junction between BaHf$_{0.25}$Ti$_{0.75}$O$_3$ and LaIn$_{0.5}$Lu$_{0.5}$O$_3$, pseudomorphic on LaScO$_3$(001)
functional: an ML model of a dielectric-dependent hybrid+SOC
remark: this method failed a lab check
band offset VBM(first layer) − VBM(second layer): -0.19 eV

β-AlIn0.5Ga0.5O3/β-Fe2O3 on β-In2O3(010)
functional: an ML model of a dielectric-dependent hybrid+SOC
remark: this method failed a lab check
band offset VBM(first layer) − VBM(second layer): -0.28 eV

NaTa0.25Sb0.75O3/Ba0.5Pb0.5SnO3 on KTaO3(001)
functional: an ML model of a dielectric-dependent hybrid+SOC
remark: this method failed a lab check
band offset VBM(first layer) − VBM(second layer): -0.71 eV

junction between KNbO$_3$ and BaZrO$_3$, pseudomorphic on PrScO$_3$(001)
functional: an ML model of a dielectric-dependent hybrid+SOC
remark: this method failed a lab check
band offset VBM(first layer) − VBM(second layer): 0.44 eV

junction between KTa$_{0.5}$Sb$_{0.5}$O$_3$ and KTa$_{0.25}$Sb$_{0.75}$O$_3$, pseudomorphic on KTaO$_3$(001)
functional: an ML model of a dielectric-dependent hybrid+SOC
remark: this method failed a lab check
band offset VBM(first layer) − VBM(second layer): -0.06 eV

LaInO3/BiYO3 on KTaO3(001)
functional: an ML model of a dielectric-dependent hybrid+SOC
remark: this method failed a lab check
band offset VBM(first layer) − VBM(second layer): -0.91 eV

junction between Ca$_{0.5}$Pb$_{0.5}$SnO$_3$ and AgTaO$_3$, pseudomorphic on LaScO$_3$(001)
functional: an ML model of a dielectric-dependent hybrid+SOC
remark: this method failed a lab check
band offset VBM(first layer) − VBM(second layer): 0.08 eV

junction between β-Al$_{0.5}$In$_{0.25}$Ga$_{1.25}$O$_3$ and β-Al$_{0.75}$In$_{0.25}$GaO$_3$, pseudomorphic on β-Al$_{0.25}$In$_{0.25}$Ga$_{1.5}$O$_3$($\bar{2}$01)
functional: an ML model of a dielectric-dependent hybrid+SOC
remark: this method failed a lab check
band offset VBM(first layer) − VBM(second layer): 0.10 eV

CaSn0.5Ge0.5O3/NaSbO3 on AgTaO3(001)
functional: an ML model of a dielectric-dependent hybrid+SOC
remark: this method failed a lab check
band offset VBM(first layer) − VBM(second layer): 0.26 eV

junction between β-Al$_{0.25}$In$_{0.25}$Ga$_{1.5}$O$_3$ and β-Al$_{0.75}$Ga$_{1.25}$O$_3$, pseudomorphic on β-Al$_{0.75}$In$_{0.25}$GaO$_3$(001)
functional: an ML model of a dielectric-dependent hybrid+SOC
remark: this method failed a lab check
band offset VBM(first layer) − VBM(second layer): 0.06 eV

junction between Ba$_{0.5}$Pb$_{0.5}$ZrO$_3$ and SrZrO$_3$, pseudomorphic on Ba$_{0.5}$Pb$_{0.5}$ZrO$_3$(001)
functional: an ML model of a dielectric-dependent hybrid+SOC
remark: this method failed a lab check
band offset VBM(first layer) − VBM(second layer): 0.83 eV

junction between β-Al$_{0.75}$In$_{0.5}$Ga$_{0.75}$O$_3$ and β-Al$_{0.25}$In$_{0.5}$Ga$_{1.25}$O$_3$, pseudomorphic on β-In$_{0.5}$Ga$_{1.5}$O$_3$(001)
functional: an ML model of a dielectric-dependent hybrid+SOC
remark: this method failed a lab check
band offset VBM(first layer) − VBM(second layer): -0.10 eV